Predictions of a model fitted to DFT for real and hypothetical materials (not calculations)

We ran ML-r2SCAN with HSE06's shift on amorphous As63Te26S11 (remark: a learned potential made the glass; this method failed a lab check) and found that its estimated Tauc gap is 0.79 eV.
When amorphous Si0.51Al0.49O0.841N0.609 is calculated with ML-r2SCAN with HSE06's shift (remark: a learned potential made the glass; this method failed a lab check), the estimated Tauc gap is 5.16 eV.
When amorphous 45ZrO2·32BaO·16TiO2·7CaO is calculated with ML-r2SCAN with HSE06's shift (remark: a learned potential made the glass; this method failed a lab check), the estimated Tauc gap is 4.81 eV.
We ran ML-r2SCAN with HSE06's shift on amorphous 68Al2O3·32In2O3 (remark: a learned potential made the glass; this method failed a lab check) and found that its estimated Tauc gap is 3.61 eV.
We ran ML-r2SCAN with HSE06's shift on amorphous 69ZrO2·14.9Ta2O5·16.1TiO2 (remark: a learned potential made the glass; this method failed a lab check) and found that its estimated Tauc gap is 4.51 eV.
When amorphous As15Sb12Te35Se38 is calculated with ML-r2SCAN with HSE06's shift (remark: a learned potential made the glass; this method failed a lab check), the estimated Tauc gap is 0.88 eV.
We ran ML-r2SCAN with HSE06's shift on amorphous Ge6Sb3Se81S10 (remark: a learned potential made the glass; this method failed a lab check) and found that its estimated Tauc gap is 1.52 eV.
We ran ML-r2SCAN with HSE06's shift on amorphous Ge32As26Se42 (remark: a learned potential made the glass; this method failed a lab check) and found that its estimated Tauc gap is 1.05 eV.
When amorphous 80.2TeO2·10.2Al2O3·9.6In2O3 is calculated with ML-r2SCAN with HSE06's shift (remark: a learned potential made the glass; this method failed a lab check), the estimated Tauc gap is 3.72 eV.
We ran ML-r2SCAN with HSE06's shift on amorphous Si45Y31Pd24 oxynitride with 8% N (remark: a learned potential made the glass; this method failed a lab check) and found that its estimated Tauc gap is 3.84 eV.
We ran ML-r2SCAN with HSE06's shift on amorphous La0.4B0.37Y0.23O0.879N0.414 (remark: a learned potential made the glass; this method failed a lab check) and found that its estimated Tauc gap is 3.80 eV.
When amorphous 54ZrO2·24.8Ta2O5·21.2Y2O3 is calculated with ML-r2SCAN with HSE06's shift (remark: a learned potential made the glass; this method failed a lab check), the estimated Tauc gap is 4.94 eV.